Estimates for ideal, clean interfaces

With ML-r²SCAN+rVV10, we obtain for TaN(11-20) [P-6m2] on an Y3Ge5(010) substrate a work of separation of 2.73 J m⁻².
Calculations on Ge2As2Te5(0001) on an AgYTe2(101) substrate with ML-r²SCAN+rVV10 yield a work of separation of 0.32 J m⁻².
Calculations on Pm-3m YbPd(111) on Fm-3m YSe(100) with ML-r²SCAN+rVV10 yield a work of separation of 1.84 J m⁻².
With ML-r²SCAN+rVV10, we obtain for TiSi2(001) [Cmcm] on a NbIr(110) substrate a work of separation of 4.25 J m⁻².
With ML-r²SCAN+rVV10, we obtain for X2 oxyorthosilicate-structured Y2SiO5(001) with a Cd(0001) overlayer (remark: this method failed a lab check: a work of adhesion's change between two substrates) a work of separation of 0.63 J m⁻².
Calculations on Fe2O3(10-11) on a HoN(100) substrate with ML-r²SCAN+rVV10 yield a work of separation of 1.87 J m⁻².
With ML-r²SCAN+rVV10, we obtain for Mo3B2(100) on a TaB(001) substrate a work of separation of 4.98 J m⁻².
Calculations on LaCuO3(11-20) on an AgScO2(0001) substrate with ML-r²SCAN+rVV10 (remark: this method failed a lab check: work of separation) yield a work of separation of 1.35 J m⁻².
Calculations on NiGe(101) on a BeTe(110) substrate with ML-r²SCAN+rVV10 (remark: this method failed a lab check: work of separation) yield a work of separation of 1.02 J m⁻².
Calculations on Pm-3m NdHg(100) on F-43m GaP(110) with ML-r²SCAN+rVV10 (remark: this method failed a lab check: work of separation) yield a work of separation of 2.2 J m⁻².
With ML-r²SCAN+rVV10, we obtain for WS2(0001) on a PbI2(0001) [4H polytype] substrate a work of separation of 0.21 J m⁻².
With ML-r²SCAN+rVV10, we obtain for ZnCN2(100) on a Sr2Sn(001) substrate a work of separation of 1.59 J m⁻².
Calculations on P63/mcm Nb5N6(0001) on P-3m1 CaI2(0001) with ML-r²SCAN+rVV10 (remark: this method failed a lab check: work of separation) yield a work of separation of 0.6 J m⁻².
Calculations on C2/m AlNbO4(110) on Fm-3m Cs2TeCl6(110) with ML-r²SCAN+rVV10 yield a work of separation of 0.33 J m⁻².
With ML-r²SCAN+rVV10, we obtain for Be(10-10) on a MoB(001) substrate a work of separation of 3.83 J m⁻².
With ML-r²SCAN+rVV10, we obtain for C2/c BiO2(111) on P-1 Mg2V2O7(001) a work of separation of 1.21 J m⁻².
With ML-r²SCAN+rVV10, we obtain for CuInSe2(101) on a LiI(110) substrate a work of separation of 0.34 J m⁻².
With ML-r²SCAN+rVV10, we obtain for rhombohedral oxyfluoride-structured YOF(0001) with a Sr(001) overlayer (remark: this method failed a lab check: a work of adhesion's change between two substrates) a work of separation of 0.51 J m⁻².
Calculations on V(110) on a MnBi(10-10) substrate with ML-r²SCAN+rVV10 yield a work of separation of 2.71 J m⁻².
With ML-r²SCAN+rVV10, we obtain for P-4m2 Ga2AsP(100) [zincblende (110)] on P21/c LaTaO4(001) a work of separation of 0.87 J m⁻².
Calculations on La3TaO7(100) on a CaHBr(001) substrate with ML-r²SCAN+rVV10 yield a work of separation of 0.34 J m⁻².
With ML-r²SCAN+rVV10, we obtain for Ta3Al2C(110) on a Nb3Pt(110) substrate a work of separation of 5.14 J m⁻².
Calculations on Cu(111) on a TaSi2(0001) substrate with ML-r²SCAN+rVV10 yield a work of separation of 3.54 J m⁻².
Calculations on ScSb(100) on a LaPt2(100) substrate with ML-r²SCAN+rVV10 yield a work of separation of 1.81 J m⁻².